Machine-learning estimates for real and hypothetical materials (not calculations).

[ML-r2SCAN+rVV10] Im-3m W(110) on P-6m2 LiPd(0001) (remark: this method failed a lab check): work of interfacial separation = 4.2 J/m2
[ML-r2SCAN+rVV10] hexagonal Zr5Ge3(10-10) on an orthorhombic GeAsSe(001) substrate (remark: this method failed a lab check): work of interfacial separation = 2.5 J/m2
[ML-r2SCAN+rVV10] I41md TaP(001) on C2/c LuNbO4(010) (remark: this method failed a lab check): work of interfacial separation = 2.4 J/m2
[ML-r2SCAN+rVV10] Pnnm FeSe2(010) on F-43m ZnS(110) (remark: this method failed a lab check): work of interfacial separation = 0.6 J/m2
[ML-r2SCAN+rVV10] tetragonal NbAs(101) on a hexagonal WC(10-11) substrate (remark: this method failed a lab check): work of interfacial separation = 3.7 J/m2
[ML-r2SCAN+rVV10] trigonal TiSe2(0001) on an anti-ThCr2Si2-type La2BiO2(101) substrate (remark: this method failed a lab check): work of interfacial separation = 1.0 J/m2
[ML-r2SCAN+rVV10] cubic LuS(100) on a tetragonal ZnGa2S4(100) substrate (remark: this method failed a lab check): work of interfacial separation = 1.1 J/m2
[ML-r2SCAN+rVV10] P4/mmm CuAu(001) on Cc Cu2SiSe3(010) (remark: this method failed a lab check): work of interfacial separation = 1.9 J/m2
[ML-r2SCAN+rVV10] monoclinic MoO2(010) on a CaFe2O4-type SrY2O4(100) substrate (remark: this method failed a lab check): work of interfacial separation = 0.7 J/m2
[ML-r2SCAN+rVV10] PbFCl-type LaSF(001) on an orthorhombic YAlO3(001) substrate (remark: this method failed a lab check): work of interfacial separation = 1.2 J/m2
[ML-r2SCAN+rVV10] monoclinic TaAs2(10-1) on a cubic HfN(100) substrate, lattice match 2 (remark: this method failed a lab check): work of interfacial separation = 1.9 J/m2
[ML-r2SCAN+rVV10] Cmcm HfGe2(010) on Im-3m W(110), fit 4 (remark: this method failed a lab check): work of interfacial separation = 4.3 J/m2
[ML-r2SCAN+rVV10] cubic V3Sn(100) on a hexagonal MoSe2(0001) substrate (remark: this method failed a lab check): work of interfacial separation = 1.2 J/m2
[ML-r2SCAN+rVV10] P63mc InN(11-20) on F-43m ZnTe(110) (remark: this method failed a lab check): work of interfacial separation = 0.8 J/m2
[ML-r2SCAN+rVV10] cubic Ar(111) on an orthorhombic YCuS2(100) substrate (remark: this method failed a lab check): work of interfacial separation = 0.1 J/m2
[ML-r2SCAN+rVV10] orthorhombic Pd3S(001) on a rhombohedral Pt2Te3(0001) substrate (remark: this method failed a lab check): work of interfacial separation = 1.4 J/m2
[ML-r2SCAN+rVV10] cubic HfRu(100) on a rhombohedral NaBiO3(0001) substrate (remark: this method failed a lab check): work of interfacial separation = 5.8 J/m2
[ML-r2SCAN+rVV10] P63/mmc Dy(0001) on P63/mmc Pr(0001) (remark: this method failed a lab check): work of interfacial separation = 2.1 J/m2
[ML-r2SCAN+rVV10] P42/mnm MgSb2O6(100) on F-43m InSb(110) (remark: this method failed a lab check): work of interfacial separation = 1.1 J/m2
[ML-r2SCAN+rVV10] α-Ti3SiC2(0001) on an orthorhombic In4Te3(100) substrate, lattice match 2 (remark: this method failed a lab check): work of interfacial separation = 2.8 J/m2
[ML-r2SCAN+rVV10] orthorhombic CrB(111) on a tetragonal GeO2(110) substrate (remark: this method failed a lab check): work of interfacial separation = 1.3 J/m2
[ML-r2SCAN+rVV10] tetragonal TaO2(100) on a hexagonal NiSb(0001) substrate (remark: this method failed a lab check): work of interfacial separation = 1.6 J/m2
[ML-r2SCAN+rVV10] D03 Fe3Al(111) on a L12 VIr3(110) substrate (remark: this method failed a lab check): work of interfacial separation = 5.8 J/m2
[ML-r2SCAN+rVV10] CsCl-type HoHg(111) on a cubic Si(111) substrate, lattice match 2 (remark: this method failed a lab check): work of interfacial separation = 2.6 J/m2
[ML-r2SCAN+rVV10] Cmcm BaPd(010) on Pm-3m SrTiO3(110) (remark: this method failed a lab check): work of interfacial separation = 0.9 J/m2
[ML-r2SCAN+rVV10] Im-3m Li(100) on P-31m SrSb2O6(10-12) (remark: this method failed a lab check): work of interfacial separation = 3.4 J/m2
[ML-r2SCAN+rVV10] rhombohedral Pd20Te7(01-12) on a cubic CsAu(110) substrate (remark: this method failed a lab check): work of interfacial separation = 1.1 J/m2
[ML-r2SCAN+rVV10] γ-Li3PO4(101) on a WC-type ZrTe(11-20) substrate (remark: this method failed a lab check): work of interfacial separation = 0.9 J/m2
[ML-r2SCAN+rVV10] monoclinic LaVO4(011) on a cubic CaS(100) substrate (remark: this method failed a lab check): work of interfacial separation = 0.6 J/m2
[ML-r2SCAN+rVV10] monoclinic TiO(20-1) on a tetragonal Co2B(110) substrate (remark: this method failed a lab check): work of interfacial separation = 3.8 J/m2
[ML-r2SCAN+rVV10] C2/c Nb2O5(001) on R-3m Ca2Pt3O8(0001) (remark: this method failed a lab check): work of interfacial separation = 0.8 J/m2
[ML-r2SCAN+rVV10] fluorite CaF2(111) on a tetragonal NbP(101) substrate (remark: this method failed a lab check): work of interfacial separation = 0.7 J/m2